Estimated by a model fitted to DFT

formula	theory	remark	work of separation [J m-2]
La(111)/Li2CO3(001) interface	surrogate r2SCAN+rVV10	this method failed a lab check: a work of adhesion's change between two substrates	0.53
InGaN2(110) [wurtzite (10-10)] on top of Ca2SnO4(010)	surrogate r2SCAN+rVV10	-	1.56
hexagonal Co(10-10) on top of In(110)	surrogate r2SCAN+rVV10	-	2.4
LaS(100) on top of NbRuSb(100)	surrogate r2SCAN+rVV10	this method failed a lab check: work of separation	1.94
HoTe(100) on top of AuSn(10-11)	surrogate r2SCAN+rVV10	-	1.45
K2SiF6(111) on top of FeP2(001)	surrogate r2SCAN+rVV10	-	0.47
R-3m PtTe(0001) on R-3m RbHoS2(11-20)	surrogate r2SCAN+rVV10	this method failed a lab check: work of separation	0.41
Cu3Au(111) on HfO2(100) (polar orthorhombic hafnia structure)	surrogate r2SCAN+rVV10	this method failed a lab check: a work of adhesion's change between two substrates	0.86
MgPd(111) on top of TaC(100)	surrogate r2SCAN+rVV10	-	2.23
Ni3P(110) on top of GdSb(100)	surrogate r2SCAN+rVV10	-	1.92
Pnnm PtGe2(110) on P63/mmc NbSe2(0001)	surrogate r2SCAN+rVV10	-	0.6
YCu5(11-21) on top of Fe2B(211)	surrogate r2SCAN+rVV10	-	3.24